A fitted model's guesses for materials that may not exist.

Crystal, Space group, Theory, Predicted electronic band gap [eV]
SnRu2, Fd-3m, ML-r2SCAN meta-GGA, 0.00
Y3Be2B4, P-3m1, ML-r2SCAN+rVV10, 0.00
K2B3N4H, "P2_1/c, No. 14", ML-r2SCAN meta-GGA, 2.93
La12Co5Rh, "C2/m, No. 12", ML-r2SCAN+rVV10, 0.00
Ti6Ga2C, "P-62m, No. 189", ML-r2SCAN meta-GGA, 0.00
CeAu2Al2, "P4/nmm, No. 129", ML-DFT (PBEsol), 0.00
Zr5Ru4Ag, "P4/mmm, No. 123", ML-r2SCAN meta-GGA, 0.00
YScS3, "Pnma, No. 62", ML-r2SCAN meta-GGA, 2.17
Nb2Mo2C3, I4/mmm, ML-r2SCAN meta-GGA, 0.00
LiZnAlF6, "P-31c, No. 163", ML-r2SCAN meta-GGA, 6.79
Ta4Al4ZnSn3, "Pmma, No. 51", ML-revTPSS, 0.00
Li3ZnAl3O7, "R-3m, No. 166", ML-r2SCAN+U, 5.41